Q: What does ML-r2SCAN with hybrid band edges give for the a-B0.8Ba0.2O1.02N0.25/1L-WS2 insulator-semiconductor interface (remark: a learned potential made the glass; this method failed a lab check)?
A: The conduction band offset (barrier for electrons) is 2.92 eV.

Task: estimate the ML-HSE06 hybrid DFT result for substitutional N on the Te site (N_Te) in AlAgTeSe (I2_12_12_1) (remark: further charges may be stable).
Answer: charge-state transition level (0/-1) referenced to the VBM 0.06 eV

Q: What does ML-r2SCAN+rVV10 give for the (015) surface of intermetallic Ba8Pt5 (Amm2)?
A: The workfunction is 2.38 eV.

Q: What does ML-r2SCAN+D3 give for a-Ga–Si–As–Se (29 at.% Ga, 12 at.% Si, 19 at.% As and 40 at.% Se) (remark: a learned potential made the glass)?
A: The estimated gap without tail states is 1.86 eV.

Q: What does ML-HSE06 hybrid DFT give for magnesium hafnium zirconium oxide (Mg16Hf7ZrO32) (C2/m)?
A: The estimated energy gap is 5.80 eV.

Q: What does ML-r2SCAN+rVV10 give for strontium niobium nitride (Sr2NbN3) (C2/c)?
A: The ΔEf is -1.37 eV per atom.

Task: estimate the ML-r2SCAN meta-GGA result for the (0001) surface of Hf6O3N5 (P-3m1).
Answer: surface energy 0.10 J/m^2

Task: estimate the ML-r2SCAN meta-GGA result for the (010) surface of intermetallic MoNi2Cu (Pmmn).
Answer: surface energy 2.49 J/m^2

Task: estimate the ML-HSE06 hybrid DFT result for Mg4VS5 (I4/m).
Answer: high-frequency dielectric constant 5.31

Task: estimate the ML-r2SCAN+rVV10 result for Sr2GeS4 (Pnma) (remark: without LO-TO splitting).
Answer: top zone-centre optical mode 408 1/cm

Task: estimate the ML-r2SCAN meta-GGA result for GaCu2Se2S (Cc).
Answer: G-modulus 26.9 GPa

Q: What does ML-r2SCAN with HSE06's shift give for a-Ge–Sb–Se (21 at.% Ge, 65 at.% Sb and 14 at.% Se) (remark: a learned potential made the glass; this method failed a lab check)?
A: The estimated Tauc optical gap is 0.27 eV.